Surrogate-model predictions

cubic LaRu2(100) deposited on cubic Mo3Ge(100) / surrogate r²SCAN+rVV10 / work of separation 4.3 J/m²
hexagonal Dy(10-10) deposited on rhombohedral RbTmS2(0001) / surrogate r²SCAN+rVV10 (remark: this method failed a lab check: work of separation) / work of separation 1.04 J/m²